Estimates from a network trained on simulations for real and hypothetical materials (not calculations)

HfO2 (space group P21/c), Cr on Hf's site; ML-PBE0 (remark: further charges may be stable); acceptor level (0/1-) above Ev 1.67 eV
Ca2Ge3O8 (space group C2/m), Mg on Ge's site; ML-r2SCAN with HSE06 band edges (remark: further charges may be stable); acceptor level (0/1-) above Ev 1.40 eV
monoclinic Au2 O4 Zn1 (space group C2/m), missing zinc atom; ML-r2SCAN with HSE06 band edges (remark: further charges may be stable); acceptor level (0/1-) above Ev 0.71 eV
orthorhombic Ag1 As1 O4 Sr1 (space group Cmcm), silicon incorporated on the arsenic sublattice; ML-r2SCAN with HSE06 band edges (remark: further charges may be stable); acceptor level (0/1-) above Ev 1.24 eV
KNa2PO4 (space group P1), interstitial K; ML-r2SCAN with HSE06 band edges (remark: further charges may be stable); acceptor level (0/1-) above Ev 5.71 eV
rhombohedral Mg1 O6 Pt1 Ra3 (space group R-3c), oxygen self-interstitial; ML-r2SCAN with HSE06 band edges (remark: further charges may be stable); acceptor level (0/1-) above Ev 1.99 eV
hexagonal Se2 W1 (space group P6_3/mmc), tin incorporated on the selenium sublattice; ML-r2SCAN+rVV10 with HSE06 band edges (remark: further charges may be stable); acceptor level (0/1-) above Ev 0.56 eV
CaO2 (space group Pnma), interstitial H; ML-r2SCAN with HSE06 band edges (remark: further charges may be stable); acceptor level (0/1-) above Ev 1.25 eV